Estimates from a network trained on simulations for real and hypothetical materials:

ML-r2SCAN+rVV10 run on rock salt-type TiN(110)/Re(0001) interface (remark: this method failed a lab check) finished: work of separation = 4.02 J/m²
ML-r2SCAN+rVV10 run on anti-rutile-type Ti2N(101)/Al(001) interface (remark: this method failed a lab check) finished: work of separation = 2.79 J/m²
ML-r2SCAN+rVV10 run on orthorhombic perovskite-type YAlO3(100)/Pb(001) interface (remark: this method failed a lab check) finished: work of separation = 0.55 J/m²
ML-r2SCAN+rVV10 run on TiO2(110) (rutile type)/Y(0001) interface (remark: this method failed a lab check) finished: work of separation = 3.65 J/m²
ML-r2SCAN+rVV10 run on Sr-terminated orthorhombic perovskite-type SrHfO3(010)/Os(0001) interface (remark: this method failed a lab check) finished: work of separation = 0.96 J/m²
ML-r2SCAN+rVV10 run on Ir(111) on Nb-ended NbB2(0001) (aluminium diboride structure) (remark: this method failed a lab check) finished: work of separation = 6.33 J/m²
ML-r2SCAN+rVV10 run on anti-rutile-type Ti2N(110)/Co(0001) interface (remark: this method failed a lab check) finished: work of separation = 3.60 J/m²
ML-r2SCAN+rVV10 run on rock salt-type HfC(001)/Ru(0001) interface (remark: this method failed a lab check) finished: work of separation = 3.52 J/m²
ML-r2SCAN+rVV10 run on fluorite-type ThO2(111)/CuPd(110) interface (remark: this method failed a lab check) finished: work of separation = 1.25 J/m²
ML-r2SCAN+rVV10 run on Sr-terminated cubic perovskite-type SrMoO3(001)/W(110) interface (remark: this method failed a lab check) finished: work of separation = 1.46 J/m²
ML-r2SCAN+rVV10 run on β-NaFeO2-type LiGaO2(100)/Sn(100) interface (remark: this method failed a lab check) finished: work of separation = 1.17 J/m²
ML-r2SCAN+rVV10 run on Sr-terminated orthorhombic perovskite-type SrZrO3(101)/In(101) interface (remark: this method failed a lab check) finished: work of separation = 0.77 J/m²
ML-r2SCAN+rVV10 run on Sr-terminated cubic perovskite-type SrMoO3(001)/Cu(001) interface (remark: this method failed a lab check) finished: work of separation = 1.20 J/m²
ML-r2SCAN+rVV10 run on orthorhombic perovskite-type YAlO3(010)/CuZn(110) interface (remark: this method failed a lab check) finished: work of separation = 1.86 J/m²
ML-r2SCAN+rVV10 run on rhenium diboride-type ReB2(10−10)/W(110) interface (remark: this method failed a lab check) finished: work of separation = 5.77 J/m²
ML-r2SCAN+rVV10 run on Ca(111) on N-ended TaN(10−12) (tungsten carbide structure) (remark: this method failed a lab check) finished: work of separation = 2.44 J/m²
ML-r2SCAN+rVV10 run on Ca-terminated orthorhombic perovskite-type CaTiO3(010)/V(110) interface (remark: this method failed a lab check) finished: work of separation = 1.78 J/m²
ML-r2SCAN+rVV10 run on Ir(111) on RuO2(110) (rutile structure) (remark: this method failed a lab check) finished: work of separation = 2.07 J/m²
ML-r2SCAN+rVV10 run on K(110) on YF3(001) (β-YF3 structure) (remark: this method failed a lab check) finished: work of separation = 0.53 J/m²
ML-r2SCAN+rVV10 run on Fe(110) on BeO(10−10) (wurtzite structure) (remark: this method failed a lab check) finished: work of separation = 1.09 J/m²
ML-r2SCAN+rVV10 run on Fe2P-type Pd2Si(11−21)/W(110) interface (remark: this method failed a lab check) finished: work of separation = 4.14 J/m²
ML-r2SCAN+rVV10 run on FeB-type HfSi(111)/Re(0001) interface (remark: this method failed a lab check) finished: work of separation = 4.22 J/m²
ML-r2SCAN+rVV10 run on FeSi-type RhSi(110)/Cu(111) interface (remark: this method failed a lab check) finished: work of separation = 2.98 J/m²
ML-r2SCAN+rVV10 run on MnP-type IrSi(011)/Pb(111) interface (remark: this method failed a lab check) finished: work of separation = 1.55 J/m²